At the ML-r2SCAN meta-GGA level, Mn<sub>4</sub>Fe<sub>8</sub>Ru<sub>2</sub>Si<sub>4</sub>Bi<sub>5</sub> (space group Cmmm, orthorhombic) shows a B<sub>0</sub> of 84 GPa.
At the ML-r2SCAN meta-GGA level, a (-111)-oriented surface of SrZr<sub>2</sub>Ru<sub>2</sub>O<sub>9</sub> (space group P1, triclinic) shows a VBM depth below vacuum of 4.8 eV.
According to ML-r2SCAN meta-GGA, Cs<sub>2</sub>UO<sub>2</sub>F<sub>4</sub> (space group C2/m, monoclinic) has a formation energy from the elements of -3.4 eV/atom.
According to ML-r2SCAN+rVV10 with HSE06 band edges, the interface between Zn(0001) and orthorhombic perovskite-type NaTaO<sub>3</sub>(001) has an E<sub>c</sub> − E<sub>F</sub> at the interface of 0.1 eV.